Machine-learning estimates, not calculations

ML-HSE gives a Li substitutional on Hf paired with a S substitutional on O (Li_{Hf}–S_{O}) in m-HfO2 (remark: shallow levels aren't counted) a (−3/−1) CTL below the CBM of 2.65 eV.